Surrogate-model predictions

| Compound | Method | Work of separation [J/m²] |
|---|---|---|
| Bi2Ir2O7 (100) with a Mo3Ga (110) overlayer | ML-r2SCAN+rVV10 | 3.92 |
| Fd-3m Ge(111) on Fm-3m HoN(100) | ML-r2SCAN+rVV10 | 1.28 |